RbGdCdSn2Se13 (space group P-1) by ML-r2SCAN+U → density 5.08 g/cm³
InZnGa2 (space group Pnma) by ML-r2SCAN meta-GGA → interband ε2 (1.25 eV) 71
Nb4AlC3 (space group P63/mmc) by ML-r2SCAN meta-GGA → Young's modulus 375 GPa
HfNbCr10Si2Ge (space group P4/nmm) by ML-r2SCAN meta-GGA → Poisson ratio 0.163